Estimated by a model fitted to DFT

compound & symmetry & case & theory & remark & result \\
\hline
β-Ga2O3 & C2/m & Ti on Ga's site next to interstitial Ga & ML-predicted DFT-HSE06 & - & pairing energy ((Ti_Ga-Gaᵢ)³⁺ from Ti_Ga⁰ + Gaᵢ³⁺, positive = bound) 0.41 eV \\
bixbyite In2O3 & Ia-3 & Re on In's site next to Sn on In's site & surrogate DFT-HSE06 & - & pairing energy (neutral pair from neutral constituents, positive = bound) -0.27 eV \\
zinc blende AsGa & - & K–Ga complex (Kᵢ–Gaᵢ) & ML-estimated DFT-HSE06 & shallow levels aren't counted & (2+/0) thermodynamic transition level above the valence band edge 1.24 eV \\
2H-MoS₂ & - & P–Na complex (P_Mo–Na_Mo) & ML-DFT-HSE06 & - & pairing energy (E_F at midgap, positive = bound) 0.65 eV \\
diamond cubic Si & Fd3̄m & K–F complex (K_Si–F_Si) & surrogate DFT-HSE06 & - & pairing energy (E_F at the VBM, positive = bound) 2.77 eV \\
β-N₄Si₃ & P6₃/m & Sr–Al complex (Sr_Si–Al_Si) & ML-estimated DFT-HSE06 & - & pairing energy ((Al_Si-Sr_Si)⁺ from Al_Si⁰ + Sr_Si⁺, positive = bound) 0.9 eV \\
α-quartz O₂Si & - & C–Nb complex (Cᵢ–Nb_Si) & ML-estimated DFT-HSE06 & shallow levels aren't counted & (0/-) thermodynamic transition level above the valence band edge 4.44 eV \\
o-HfO₂ & Pca2₁ & H–Li complex (Hᵢ–Li_Hf) & surrogate DFT-HSE06 & - & pairing energy (E_F at midgap, positive = bound) 1.48 eV \\
TeZn & - & pair made of a F dopant on a Te site and a K dopant on a Zn site & ML-DFT-HSE06 & - & pairing energy ((F_Te-K_Zn)⁰ from F_Te⁺ + K_Zn⁻, positive = bound) 1.48 eV \\
alpha-Al₂O₃ & - & vacancy–Be complex (V_Al–Be_Al) & ML-predicted DFT-HSE06 & shallow levels aren't counted & (3+/2+) thermodynamic transition level above the valence band edge 0.02 eV \\
zinc blende BN & - & Ti–C complex (Ti_B–C_B) & ML-predicted DFT-HSE06 & - & pairing energy ((C_B-Ti_B)⁺ from C_B⁺ + Ti_B⁰, positive = bound) 0.43 eV \\
zinc blende SeZn & F4̄3m & P–Cl complex (P_Zn–Cl_Se) & ML-predicted DFT-HSE06 & - & pairing energy (E_F at the VBM, positive = bound) -0.03 eV \\
HfZrO4 & Pc & interstitial Cr next to interstitial O, an ordered alloy & ML-DFT-HSE06 & shallow levels aren't counted & (3-/4-) thermodynamic transition level above the valence band edge 5.33 eV \\
sinoite (N₂OSi₂) & - & vacancy–Ti complex (V_N–Ti_Si) & ML-DFT-HSE06 & - & pairing energy ((Ti_Si-V_N)⁰ from Ti_Si⁰ + V_N⁰, positive = bound) 1.55 eV \\
w-AlN & - & Fe–As complex (Fe_Al–As_N) & estimated DFT-HSE06 & shallow levels aren't counted & (3+/2+) thermodynamic transition level above the valence band edge 0.41 eV \\
cubic O₃Y₂ & - & O–W complex (Oᵢ–W_Y) & ML-predicted DFT-HSE06 & - & pairing energy ((W_Y-Oᵢ)⁰ from W_Y²⁺ + Oᵢ²⁻, positive = bound) 1.62 eV \\
C-type O₃Sc₂ & - & Co–B complex (Coᵢ–B_Sc) & ML-estimated DFT-HSE06 & - & pairing energy (E_F at the CBM, positive = bound) 1.67 eV \\
ZnS & F-43m & F migration by the interstitial mechanism, zinc-blende, charge +1 & surrogate DFT-r2SCAN & - & migration barrier 1.26 eV \\
zinc blende AlAs & - & Si–S complex (Si_Al–S_As) & ML-estimated DFT-HSE06 & - & pairing energy (E_F at midgap, positive = bound) -0.64 eV \\
alpha-Ge & - & Be–B complex (Beᵢ–B_Ge) & estimated DFT-HSE06 & - & pairing energy (E_F at the VBM, positive = bound) 0.78 eV \\
tetragonal HfO₄Si & I4₁/amd & migration of the Mo interstitial, zircon-type, +1 charge state & ML-estimated DFT-HSE06 & - & migration barrier 1.05 eV \\
zinc blende Si₀.₅Ge₀.₅ & - & S–O complex (S_Si–O_Si), ordered mixed crystal & ML-predicted DFT-HSE06 & - & pairing energy (neutral pair from neutral constituents, positive = bound) 1.17 eV \\
InGaZnO4 & P2/m & Hf on In's site next to Sc on Ga's site, an ordered alloy & ML-DFT-HSE06 & - & pairing energy ((Hf_In-Sc_Ga)⁺ from Hf_In⁺ + Sc_Ga⁰, positive = bound) 0.12 eV \\
hexagonal GaN & - & Se–Li complex (Se_N–Li_Ga) & ML-estimated DFT-HSE06 & - & pairing energy ((Li_Ga-Se_N)⁻ from Li_Ga²⁻ + Se_N⁺, positive = bound) 1.75 eV \\
argutite (GeO₂) & - & Ta–P complex (Ta_Ge–P_Ge) & ML-DFT-HSE06 & shallow levels aren't counted & (2+/0) thermodynamic transition level above the valence band edge 3.04 eV \\
4H-CSi & P6₃mc & Se–Be complex (Se_Si–Be_Si) & surrogate DFT-HSE06 & - & pairing energy ((Be_Si-Se_Si)⁻ from Be_Si²⁻ + Se_Si⁺, positive = bound) 1.2 eV \\
tetragonal O₃SrTi & I4/mcm & Mn–Na complex (Mnᵢ–Na_Ti) & ML-DFT-HSE06 & - & pairing energy ((Na_Ti-Mnᵢ)⁰ from Na_Ti³⁻ + Mnᵢ³⁺, positive = bound) 0.86 eV \\
cubic GaSb & F4̄3m & Ga-vacancy-assisted migration of Ga-site Hf, zinc-blende, +1 charge state & ML-estimated DFT-r2SCAN & - & migration barrier 1.87 eV \\
zinc blende CdTe & F4̄3m & O–C complex (Oᵢ–C_Te) & estimated DFT-HSE06 & shallow levels aren't counted & (-/2-) thermodynamic transition level above the valence band edge 0.81 eV \\
hexagonal La2O3 & P-3m1 & Y on La's site next to interstitial F & ML-DFT-HSE06 & - & pairing energy (E_F at midgap, positive = bound) 0.23 eV \\
monoclinic O₂Zr & P2₁/c & vanadium in an interstitial position complexed with Zr-site In & ML-DFT-HSE06 & shallow levels aren't counted & (-/2-) thermodynamic transition level above the valence band edge 4.87 eV \\
TiO2 & I41/amd & Al migration by the interstitial mechanism, anatase, charge +1 & ML-DFT-HSE06 & - & migration barrier 1.39 eV \\